Q: What does ML-r²SCAN give for Mn₃Zr intermetallic (space group Pmm2)?
A: The plasma frequency ωp is 1.99 eV.